Output of a DFT surrogate for materials that may not exist

ML-r2SCAN+rVV10 predicts that N10H10O7 [P-1] has a ΔHf of -0.25 eV per atom.